Surrogate-model predictions

When Be on Hf's site next to Mn on Hf's site in monoclinic HfO2 in P21/c is calculated with surrogate hybrid DFT (HSE06), the association energy (positive if bound) for Fermi level at the host's own trapped hole's level is 0.16 eV. We ran ML-estimated hybrid DFT (HSE06) on a native C interstitial neighboring Ni in an interstitial position in 4H-SiC in P6₃mc and found that its association energy (positive if bound) for Fermi level in the middle of the gap is 1.6 eV.